{"compound": "Ag(111)/AlN(11−20) (wurtzite structure) interface", "method": "ML-r2SCAN+rVV10 with HSE06 band edges", "electron barrier [eV]": 3.01}
{"compound": "Pt4Si", "space_group": "P2_1/m", "system": "(001) surface", "method": "an ML model of the study of adsorption in HSE06 (starting from r2SCAN+rVV10's structures)", "adsorption energy of H by HSE06 [eV]": -0.63}
{"compound": "Ba6Mn6B3C2", "space_group": "Pbcn", "method": "ML-r²SCAN", "shear modulus [GPa]": 18.4}
{"compound": "SeO3", "space_group": "Im-3", "method": "ML-r²SCAN", "predicted band gap [eV]": 1.16}
{"compound": "β-Ga0.5Al1.5O3–β-AlGa0.5In0.5O3 heterointerface, coherently strained to (010)-oriented β-Al0.25Ga1.75O3", "method": "an ML model of a dielectric-dependent hybrid with spin–orbit coupling", "remark": "this method failed a lab check", "hole barrier from the first layer into the second [eV]": -0.11}
{"compound": "Pt(111) on YAlO3(001) (orthorhombic perovskite structure)", "method": "ML-r2SCAN+rVV10", "remark": "this method failed a lab check", "work of separation [J/m²]": 1.55}
{"compound": "Zr2Mn3Ni", "space_group": "R-3m", "system": "Mn migration by the vacancy mechanism, path: the easiest", "method": "ML-r2SCAN on a learned potential's paths", "migration barrier [eV]": 1.06}
{"compound": "Ni(111)/BaWO4(101) (scheelite structure) interface", "method": "ML-r2SCAN+rVV10 with HSE06 band edges", "electron barrier [eV]": 2.50}
{"compound": "CaMnF6", "space_group": "R-3", "method": "ML-r2SCAN+U", "bulk modulus [GPa]": 16.1}
{"compound": "La4Sn2N", "space_group": "P2_1/m", "method": "ML-r²SCAN", "plasma frequency [eV]": 1.37}
{"compound": "sodalite-type Mg4P6N12S", "system": "chlorine-for-sulfur substitution, under the most favorable growth conditions for the defect", "method": "ML-r2SCAN with HSE06 band edges", "remark": "further charges may be stable", "formation energy with Fermi level in mid gap [eV]": 0.08}
{"compound": "Ca2Pd5Th3", "space_group": "P4/mbm", "method": "ML-r²SCAN", "plasma frequency [eV]": 2.93}
{"compound": "SrTiO3–CaTi0.5Zr0.5O3 heterointerface, coherently strained to (001)-oriented LaAl0.25Sc0.75O3", "method": "an ML model of a dielectric-dependent hybrid with spin–orbit coupling", "remark": "this method failed a lab check", "hole barrier from the first layer into the second [eV]": 0.59}
{"compound": "C10H18OS4", "space_group": "P2_1", "method": "ML-r2SCAN+rVV10", "hole mass [m_e]": 10.7}
{"compound": "Sr2YN2", "space_group": "R-3m", "method": "ML-r²SCAN", "shear modulus [GPa]": 16.4}
{"compound": "Li2Sr2Ge5O13", "space_group": "P-1", "method": "ML-r²SCAN", "mean lattice thermal conductivity with one isotope of each element at 300 K by the Boltzmann equation in r2SCAN [W/(m K)]": 1.22}